Predictions of a model fitted to DFT for possibly hypothetical materials (not simulated directly).

| Crystal | Symmetry | Theory | ε_ionic |
|---|---|---|---|
| GaZr₁₁O₂₄ | Pmm2, orthorhombic | ML-r²SCAN+U and HSE06 | 42.8 |
| Ga₃KCs₂P₆ | P2₁/c, monoclinic | ML-r²SCAN and r²SCAN+rVV10 | 4.43 |
| CrP3O9 | P21/c | ML-r²SCAN+U and HSE06 | 2.54 |
| Al₂Ba₅P₆ | Pbam, orthorhombic | ML-r2SCAN meta-GGA | 7.7 |
| Cr₃AlMn₂S₈ | R3̄m, rhombohedral | ML-r²SCAN and PBEsol+U | 3.06 |
| CuYSrTe₂S | Cmcm, orthorhombic | ML-r²SCAN and r²SCAN+rVV10 | 7.4 |
| MgB₂C₂ | Pnnm, orthorhombic | ML-r2SCAN meta-GGA | 4.9 |
| Mg₆Ge₂Si | Immm, orthorhombic | ML-r2SCAN meta-GGA | 6.7 |
| ordered Zn₀.₇₅Hg₀.₂₅Te | I4̄2m, tetragonal | ML-r²SCAN and r²SCAN+rVV10 | 3.62 |
| Ge₂As₂Te₅ | P3̄m1, trigonal | ML-r²SCAN+rVV10 and PBEsol+U | 143 |
| scandium thiophosphate (ScPS₄) | P1̄, triclinic | ML-r²SCAN and r²SCAN+rVV10 | 3.08 |
| BaLa2(Te3O8)(TeO3)2 | C2/c | ML-r2SCAN meta-GGA | 14.8 |
| Ca₄GeO₆ | R3̄c, rhombohedral | ML-PBEsol+U | 12.0 |
| CrIn₂YS₆ | R3, rhombohedral | ML-r²SCAN and r²SCAN+rVV10 | 9.1 |
| CaSnP₂O₈ | P2₁/m, monoclinic | ML-r²SCAN+U and HSE06 | 4.7 |
| sodium hexafluoroarsenate (NaAsF₆) | R3̄, rhombohedral | ML-r2SCAN meta-GGA | 2.08 |
| TaAsO₄ | P2₁/c, monoclinic | ML-PBEsol+U | 21.4 |
| CsMgH3 | P1 | ML-r²SCAN and r²SCAN+rVV10 | 4.15 |
| YLaBa₂Rb₂Se₆ | P1̄, triclinic | ML-r²SCAN and r²SCAN+rVV10 | 6.7 |
| Ta₄Hf₆Y₃BO₂₈ | P1̄, triclinic | ML-r2SCAN meta-GGA | 16.7 |
| NaLiZnCO4 | P1 | ML-r²SCAN and HSE06 | 3.85 |
| manganese ferrite (MnFe₂O₄) | Fd3̄m, cubic | ML-r²SCAN+U and HSE06 | 11.7 |
| TiGeSe₄ | Cmc2₁, orthorhombic | ML-r²SCAN and r²SCAN+rVV10 | 3.40 |
| PtSiSb | Pbca, orthorhombic | ML-r2SCAN meta-GGA | 7.3 |